{"formula": "monoclinic Te2O5(100)/fcc Al(111)", "xc": "ML-r²SCAN+rVV10", "remark": "this method failed a lab check", "interfacial work of separation [J/m^2]": 4.01}
{"formula": "Ca24CuMg7O32", "sg": "Fmmm", "xc": "ML-r²SCAN", "estimated energy band gap [eV]": 1.07}
{"formula": "ZnNa4SO6", "sg": "P63/mmc", "xc": "ML-HSE", "estimated energy band gap [eV]": 4.02}
{"formula": "β-Al1.5In0.25Ga0.25O3/β-Ga1.25Al0.75O3 on β-Al0.75Ga1.25O3(010)", "xc": "an ML model of a dielectric-dependent hybrid + spin-orbit coupling", "remark": "this method failed a lab check", "conduction band lineup (β-Al0.75Ga1.25O3 measured from β-Al1.5In0.25Ga0.25O3) [eV]": -0.15}
{"formula": "GaP0.25As0.75/Ga0.4375In0.5625P on GaAs(001)", "xc": "ML-HSE06 + spin-orbit coupling", "remark": "this method failed a lab check", "valence band lineup (GaAs0.75P0.25 measured from In0.5625Ga0.4375P) [eV]": 0.37}
{"formula": "Sn6Zn3NbSc3O22", "sg": "P-1", "xc": "ML-r²SCANh", "ΔHf [eV atom⁻¹]": -2.33}
{"formula": "amorphous Si63Sr21La16 oxynitride with 34% N", "xc": "ML-r²SCAN", "remark": "a learned potential made the glass", "dielectric constant κ (static)": 11.3}
{"formula": "ZnBaAsF", "sg": "P4/nmm", "case": "Li incorporated on the Zn sublattice", "xc": "ML-r²SCAN with HSE06 band edges", "remark": "further charges may be stable", "acceptor ionization energy (0/-1) [eV]": 0.04}
{"formula": "amorphous Al34W27Mg20Si19 oxide", "xc": "ML-r²SCAN+rVV10", "remark": "a learned potential made the glass", "ΔE_form [eV atom⁻¹]": -2.77}
{"formula": "amorphous Si0.35Sc0.33Y0.32O1.68", "xc": "an ML model of a learned potential", "density (d) [g/cm^3]": 3.83}
{"formula": "B3 BeTe", "case": "interstitial H, in the growth that favours it most", "xc": "ML-r²SCAN with HSE06 band edges", "remark": "further charges may be stable", "midgap formation energy [eV]": 2.01}
{"formula": "Pb15Gd3Sr2", "sg": "P1", "xc": "ML-GGA-PBEsol", "electrical resistivity at 300 K [micro-ohm cm]": 79}
{"formula": "amorphous Na0.71Hf0.23Si0.06O0.94", "xc": "ML-r²SCAN with HSE06's shift", "remark": "a learned potential made the glass; this method failed a lab check", "estimated band gap energy by the Tauc method [eV]": 4.35}
{"formula": "non-crystalline aluminum barium oxide (Ba/(Al+Ba) = 0.37)", "xc": "ML-r²SCAN+rVV10", "remark": "a learned potential made the glass", "Young's modulus [GPa]": 69}
{"formula": "HgH10C6N6", "sg": "I212121", "xc": "ML-r²SCAN+rVV10", "valence-band hole effective mass [m₀]": 2.98}
{"formula": "Cu3Se2 on AlGaN2(10-10)", "xc": "ML-r²SCAN", "areal energy density of the interface [J/m^2]": 1.61}
{"formula": "Al2GaInSb4", "sg": "I-42m", "xc": "ML-r²SCAN", "r2SCAN high-frequency relative permittivity": 12.2}
{"formula": "copper containing dissolved hydrogen at 700 kelvin", "xc": "ML-r²SCAN", "free energy change per solute atom on segregation from the bulk to grain boundaries [eV]": -0.20}
{"formula": "cubic Cu3Au(111)/tetragonal SrMoO4(001)", "xc": "ML-r²SCAN+rVV10", "remark": "this method failed a lab check", "interfacial work of separation [J/m^2]": 0.60}
{"formula": "BeSrGeO4", "sg": "I-4", "case": "Sr interstitial", "xc": "ML-HSE", "remark": "further charges may be stable", "(+1/0) charge transition level above the VBM [eV]": 5.01}
{"formula": "AuSr4", "sg": "Pm-3m", "case": "(111) facet", "xc": "ML-RPBE", "RPBE-calculated nitrogen adsorption energy ΔE_N* [eV]": -0.73}
{"formula": "I-42d AgGaS2(101) on P4mm BaTiO3(110), fit 2", "xc": "ML-r²SCAN+rVV10", "remark": "this method failed a lab check", "interfacial work of separation [J/m^2]": 0.90}
{"formula": "Mn3Al9SiMo", "sg": "C2/m", "case": "Al_Mn–Mn_Al double antisite, charge: 0", "xc": "ML-r²SCAN", "defect formation energy E_form of a closely spaced antisite pair [eV]": 0.97}
{"formula": "Pd3Ge", "sg": "Pmmn", "case": "(001) facet", "xc": "an ML model of the study of adsorption in HSE06 (starting from r²SCAN's structures)", "H2O adsorption energy (HSE06) [eV]": -0.27}